Compound	Space group	Method	Optical dielectric constant
Dy₃Bi₂BrO₈	P1̄	ML-HSE	4.47